Estimated by a model fitted to DFT

At the ML-r²SCAN+rVV10 level, Ce(001)/zircon-structured ZrSiO4(100) (remark: this method failed a lab check: a work of adhesion's change between two substrates) shows an ideal work of separation of 1.7 J/m2.

At the ML-r²SCAN+rVV10 level, rhombohedral MgPSe3(0001) covered by cubic Al(100) (remark: this method failed a lab check: work of separation) shows an ideal work of separation of 0.3 J/m2.